Surrogate-model predictions

compound, theory, work per unit area to separate the interface into two free surfaces [J m-2]
TiH2(101)/NbIr3(100) junction, surrogate r2SCAN+rVV10, 4.4
B13C2(01-12)/Pt2B(10-10) junction, surrogate r2SCAN+rVV10, 3.7